A fitted model's guesses for materials that may not exist (not simulated directly):

We ran ML-r2SCAN+rVV10 on La5ScP6 (C2/m) and found that its Young's modulus is 124 GPa.

We ran ML-r2SCAN+rVV10 on R-3m NaN3(01-12) grown on Cmcm Sr3Sn2O7(100) and found that its shortest distance across is 2.4 Å.